Learned estimates of DFT results for materials that may not exist (not calculations):

| compound | symmetry | case | theory | remark | result |
|---|---|---|---|---|---|
| Rb3LaF6 | P21/c | - | ML-r²SCAN | - | electronic permittivity by r2SCAN 2.02 |
| LiTaTeO6 | P1 | - | ML-r²SCAN | - | bulk modulus 118 GPa |
| I4mm BaSrTi2O6(110) [perovskite (100)]/P-3m1 CaMg2N2(0001) stack | - | - | ML-r2SCAN+rVV10 with HSE06 band edges | - | valence offset (film less substrate) -2.03 eV |
| Ba2Rh5Si4 | Fmmm | - | ML-r²SCAN | - | shear modulus 54 GPa |
| amorphous Nb-B-P-O (cation ratio Nb:B:P = 60:24:16) | - | - | ML-r²SCAN | a learned potential made the glass | static dielectric constant 14.1 |
| P2NHF4 | P21/c | substitutional oxygen on the hydrogen site (O_H), at the chemical potential limit most favorable to the defect | ML-r2SCAN with HSE06 band edges | further charges may be stable | formation energy with Fermi level in mid gap 1.27 eV |
| film of Ti5Si3 on F-terminated diamond(001) | - | - | ML-r2SCAN with HSE06 band edges | this method failed a lab check | electron barrier 0.60 eV |
| amorphous Si-Al-Hf-O (cation ratio Si:Al:Hf = 54:25:21) | - | - | ML-r2SCAN with HSE06's shift | a learned potential made the glass; this method failed a lab check | predicted Tauc gap 6.20 eV |
| amorphous Al26.8Si17.1O19.6N36.5 | - | - | ML-r2SCAN+rVV10 | a learned potential made the glass | Young's modulus 208 GPa |
| Cu8Sn | I4/mmm | - | ML-r2SCAN, quasi-harmonic to first order | - | mean linear thermal expansion at 300 K by r2SCAN 17.5 10⁻⁶/K |
| C2H4O2N2 | P21/c | - | ML-HSE | - | predicted band gap 4.37 eV |
| amorphous B-La-Ti-O (cation ratio B:La:Ti = 60:26:14) | - | - | ML-r2SCAN+rVV10 | a learned potential made the glass | density 3.93 g/cm³ |
| Ti2W2Mn (1 0 1) | I4/mmm | - | ML-r²SCAN | - | adsorption energy of O by r2SCAN -2.80 eV |
| ErPt2 on GaSb(001) | - | - | ML-r2SCAN with HSE06 band edges | this method failed a lab check; 4f levels left out | electron barrier 0.26 eV |
| SbGa2OF7 | Imm2 | - | ML-r²SCAN | without LO-TO splitting | highest zone-center phonon 747 cm⁻¹ |
| In2GeS4 | Pnma | substitutional tin on the indium site (Sn_In) | ML-HSE | further charges may be stable | transition level above valence band (+1/0) 0.96 eV |
| interface of HgxZn1−xTe (x = 0.4375) with CdSe1−xTex (x = 0.4375), strained to CdTe (001) | - | - | ML-HSE06 with spin–orbit coupling | this method failed a lab check | electron barrier from the first layer into the second -0.05 eV |
| Sc2Mn3Ru (01-15) | R-3m | - | ML-r²SCAN | - | work function 3.71 eV |
| C2/m As2Te3(001)/Pnnm InS(101) stack | - | - | ML-r2SCAN+rVV10 with HSE06 band edges | - | valence offset (film less substrate) 0.60 eV |
| MgRuIn4 | I4/mcm | - | ML-r²SCAN | - | formation energy -0.13 eV per atom |
| Si3Te2S2 (1 0 -1) | C2/m | - | ML-r2SCAN+rVV10 | - | ionization energy 5.17 eV |
| PaMnSi2 (1 7 0) | Cmcm | - | ML-r2SCAN+rVV10 | - | surface energy 1.78 J/m² |
| In0.1875Ga0.8125As0.25Sb0.75/AlAs0.5625P0.4375 on InP(001) | - | - | ML-HSE06 with spin–orbit coupling | this method failed a lab check | hole barrier from the first layer into the second 1.23 eV |
| In0.9375Al0.0625As0.1875P0.8125/AlAs0.125P0.875 on GaAs(001) | - | - | ML-HSE06 with spin–orbit coupling | this method failed a lab check | electron barrier from the first layer into the second -0.08 eV |